Output of a DFT surrogate for real and hypothetical materials (not calculations):

With ML-r2SCAN+rVV10, we obtain for the (02-21) facet of silver aluminate [R-3m, no. 166] an IP of 5.08 eV. Calculations on the (11-1) facet of AgLaSeS [P2₁/c, no. 14] with ML-r2SCAN+rVV10 yield an IP of 5.25 eV. With ML-r2SCAN+rVV10, we obtain for the (0001) surface of TlLaS2 [R-3m] an IP of 4.86 eV. Calculations on the (110) facet of HgCa₂N₂ [I4/mmm, no. 139] with ML-r2SCAN+rVV10 yield an IP of 3.86 eV. Calculations on the (111) facet of NiMg₄Te₄ [P-43m, no. 215] with ML-r2SCAN+rVV10 yield an IP of 4.71 eV. With ML-r2SCAN+rVV10, we obtain for the (112) facet of magnesium ditelluride [I4₁/a, no. 88] an IP of 5.33 eV. With ML-r2SCAN+D4, we obtain for the (11-1) facet of HfYLaBaO₆ [P2₁, no. 4] an IP of 5.00 eV. Calculations on the (01-12) facet of IrMg₃O₆ [R-3, no. 148] with ML-r2SCAN yield an IP of 5.57 eV. Calculations on the (110) facet of Nb₂HfO₇ [Pa-3, no. 205] with ML-r2SCAN yield an IP of 8.39 eV. Calculations on the (100) facet of ZnHg₂Se₃ [Imm2, no. 44] with ML-r2SCAN+rVV10 yield an IP of 5.68 eV. Calculations on the (130) surface of Ba4PbSe5 [I4] with ML-r2SCAN+rVV10 yield an IP of 4.51 eV. With ML-r2SCAN+rVV10, we obtain for the (110) surface of AgZn2YS4 [Pmn21] an IP of 6.20 eV. Calculations on the (110) facet of MnSiTe₃ [C2, no. 5] with ML-r2SCAN yield an IP of 5.30 eV. With ML-r2SCAN, we obtain for the (001) surface of K4ZnSeS2 [P-1] an IP of 3.44 eV. Calculations on the (01-12) surface of Cd3Sb2MgO9 [P-3m1] with ML-r2SCAN+rVV10 yield an IP of 6.68 eV. Calculations on the (100) facet of Ta₂TeO₈ [P2₁/c, no. 14] with ML-r2SCAN yield an IP of 7.81 eV.